Predictions of a model fitted to DFT:

Task: estimate the ML-HSE06 + SOC result for the interface of Si with Si$_{0.21875}$Ge$_{0.6875}$Sn$_{0.09375}$, coherently strained to (001)-oriented Si (remark: this method failed a lab check).
Answer: electron barrier from the first layer into the second 0.2 eV

Task: estimate the ML-r²SCAN+rVV10 result for amorphous Lu$_{0.83}$Si$_{0.17}$O$_{1.58}$ (remark: a learned potential made the glass).
Answer: formation energy -3.6 eV/atom

Task: estimate the ML-r²SCAN+rVV10 result for Sr$_{8}$Mg$_{5}$Hg$_{12}$Te$_{5}$O$_{40}$ (Cmmm).
Answer: bulk modulus 114 GPa

Q: What does ML-r²SCAN+rVV10 give for C3H9AlCl2OSi (P2_1/c, #14)?
A: The electron effective mass is 0.7 m_e.